junction between Si<sub>1−x</sub>Ge<sub>x</sub> (x = 0.78125) and Si<sub>1−x</sub>Ge<sub>x</sub> (x = 0.46875), coherently strained to (001)-oriented Si<sub>0.1875</sub>Ge<sub>0.8125</sub> by ML-HSE06 + SOC (remark: this method failed a lab check) => valence band lineup (Si<sub>0.21875</sub>Ge<sub>0.78125</sub> measured from Si<sub>0.53125</sub>Ge<sub>0.46875</sub>) 0.18 eV
tetragonal scheelite terbium tantalate, F-for-O substitution by ML-HSE06 hybrid DFT (remark: further charges may be stable; 4f levels left out) => (1+/0) CTL above the VBM 4.78 eV
junction between Hg<sub>0.4375</sub>Zn<sub>0.25</sub>Cd<sub>0.3125</sub>Te and Cd<sub>0.75</sub>Mg<sub>0.25</sub>Se<sub>0.0625</sub>Te<sub>0.9375</sub>, coherently strained to (001)-oriented Hg<sub>0.6875</sub>Zn<sub>0.3125</sub>Te by ML-HSE06 + SOC (remark: this method failed a lab check) => conduction band lineup (Cd<sub>0.75</sub>Mg<sub>0.25</sub>Se<sub>0.0625</sub>Te<sub>0.9375</sub> measured from Hg<sub>0.4375</sub>Zn<sub>0.25</sub>Cd<sub>0.3125</sub>Te) 0.60 eV
interface between Ti<sub>5</sub>Ge<sub>3</sub> and aluminum nitride (000-1) by ML-r2SCAN with HSE06 band edges (remark: this method failed a lab check) => n-type Schottky barrier 2.69 eV
BaSrZr<sub>2</sub>O<sub>6</sub> (space group Cmmm) by ML-r2SCAN meta-GGA => CBM effective mass 0.61 m_e
HfZr<sub>2</sub>Te<sub>2</sub>S<sub>4</sub>O<sub>24</sub> (space group P2<sub>1</sub>/c), Te antisite on the Hf site by ML-HSE06 hybrid DFT (remark: further charges may be stable) => (1+/0) CTL above the VBM 1.60 eV
Li4Al2Sn5Nb4O25 (space group P1) by ML-r2SCAN meta-GGA (remark: without LO-TO splitting) => maximum zone-center phonon frequency (no LO-TO splitting) 885 cm⁻¹
BiPt<sub>5</sub>Se<sub>3</sub> (space group Pc) by ML-r2SCAN+rVV10, from the Fermi surface => ⟨ω<sub>p</sub>⟩ 2.74 eV
K3TmAl2O8 (space group P-3m1) by ML-HSE06 hybrid DFT => electronic contribution to the dielectric constant 2.61
glassy Ti<sub>0.46</sub>Nb<sub>0.41</sub>P<sub>0.13</sub>O<sub>x</sub> by ML-r2SCAN+rVV10 (remark: a learned potential made the glass) => Young's modulus 82 GPa
Sr<sub>3</sub>Al<sub>4</sub> (space group Immm) by ML-r2SCAN meta-GGA => G 21.1 GPa
Ca<sub>7</sub>MgZn<sub>2</sub>O<sub>10</sub> (space group Cm) by ML-r2SCAN meta-GGA => estimated E<sub>gap</sub> 3.35 eV